Estimates for ideal, clean interfaces

Task: estimate the ML-r2SCAN+rVV10 result for the fcc Cu(110)/tetragonal BaAu$_2$O$_4$(100) interface (remark: this method failed a lab check: work of separation).
Answer: work of separation 2.9 J m-2

Task: estimate the ML-r2SCAN+rVV10 result for P42/ncm AuBr(001) on Pnma SrSnO3(010).
Answer: work of separation 0.4 J m-2

Q: What does ML-r2SCAN+rVV10 give for the tetragonal SrTiN$_2$(001)/rhombohedral NaInS$_2$(10$\bar{1}$4) interface?
A: The work of separation is 1.1 J m-2.

Q: What does ML-r2SCAN+rVV10 give for the cubic SrS(100)/cubic C(111) interface?
A: The work of separation is 1.1 J m-2.

Q: What does ML-r2SCAN+rVV10 give for Pt(111) on Sr-ended SrZrO3(101) (orthorhombic perovskite structure) (remark: this method failed a lab check: a work of adhesion's change between two substrates)?
A: The work of separation is 1.2 J m-2.

Task: estimate the ML-r2SCAN+rVV10 result for the β-Mo$_2$N(101)/cubic TiRu(100) interface.
Answer: work of separation 5.2 J m-2

Q: What does ML-r2SCAN+rVV10 give for Sr(111) on MoO3(100) (molybdite structure) (remark: this method failed a lab check: a work of adhesion's change between two substrates)?
A: The work of separation is 4.3 J m-2.

Task: estimate the ML-r2SCAN+rVV10 result for the In(101)/BiOCl(001) interface (remark: this method failed a lab check: a work of adhesion's change between two substrates).
Answer: work of separation 0.4 J m-2

Task: estimate the ML-r2SCAN+rVV10 result for Fe(110) on Mo2N(101) (anti-anatase structure) (remark: this method has passed no lab check, and failed one on pairs that react).
Answer: work of separation 3.9 J m-2

Q: What does ML-r2SCAN+rVV10 give for the hexagonal MoSe$_2$(0001)/hexagonal SrAgP(0001) interface?
A: The work of separation is 0.7 J m-2.

Task: estimate the ML-r2SCAN+rVV10 result for the cubic LaRu$_2$(100)/cubic Yb(100) interface.
Answer: work of separation 2.4 J m-2

Task: estimate the ML-r2SCAN+rVV10 result for the tetragonal TiAlN$_2$(001) [rock salt (100)]/TiSi$_2$(010) (Cmcm) interface.
Answer: work of separation 2.9 J m-2

Q: What does ML-r2SCAN+rVV10 give for R3m MoS2(0001) on R-3m KSmS2(0001)?
A: The work of separation is 0.2 J m-2.

Task: estimate the ML-r2SCAN+rVV10 result for the cubic La(111)/orthorhombic CaZrO$_3$(100) interface (remark: this method failed a lab check: work of separation).
Answer: work of separation 1.7 J m-2

Task: estimate the ML-r2SCAN+rVV10 result for P63/mcm Hf5Si3(10-11) on Immm RbO(011) (remark: this method failed a lab check: work of separation).
Answer: work of separation 0.9 J m-2

Q: What does ML-r2SCAN+rVV10 give for the hexagonal WN(10$\bar{1}$0)/L12 Ni$_3$Si(110) interface?
A: The work of separation is 3.2 J m-2.